| Formula | Symmetry | System | Functional | Remark | Result |
|---|---|---|---|---|---|
| Sr2YCoO5 | P21/c | - | ML-HSE06 hybrid DFT | - | electronic part of the relative permittivity (εel) 3.91 |
| Mn6C2N | #162 | - | ML-r2SCAN meta-GGA | - | ΔEf -0.15 eV per atom |
| cubic InSb(110) with an orthorhombic Pd3Te2(010) overlayer | - | - | ML-r²SCAN+rVV10 with HSE06 band edges | this method failed a lab check | electron injection barrier -0.11 eV |
| SrScInTe4 | #82 | - | ML-r2SCAN meta-GGA | - | r2SCAN electronic dielectric constant 7.33 |
| Y3C2(105) | #71 | - | an ML model of the study of adsorption in HSE06 (starting from r²SCAN's structures) | - | DFT-HSE06 adsorption energy of atomic oxygen -3.33 eV |
| SiGe(110) with a Sr5Ge3 overlayer | - | - | ML-r²SCAN with HSE06 band edges | this method failed a lab check | electron injection barrier 0.73 eV |
| a-LaTiAlOx (La:Ti:Al = 45:31:24) | - | - | ML-r²SCAN with HSE06's shift | a learned potential made the glass; this method failed a lab check | estimated Tauc bandgap Eg 4.69 eV |
| LiSmCuAl | F-43m | (331) surface | ML-r2SCAN meta-GGA | - | specific surface energy 1.12 J m-2 |
| cubic ThN(111) on an orthorhombic As2O5(110) substrate | - | - | ML-r²SCAN+rVV10 | this method failed a lab check | ideal work of separation 5.51 J m-2 |
| WNi3Cu2 | Pmc21 | - | ML-r2SCAN meta-GGA | - | plasma frequency ωp 3.49 eV |
| Mg2ScV3N6(001) | #12 | - | ML-r2SCAN meta-GGA | - | work function Φ 3.11 eV |
| monolayer SnS on Ti3C2Cl2 | - | - | ML-r²SCAN+rVV10 with HSE06 band edges | this method failed a lab check | electron injection barrier 1.63 eV |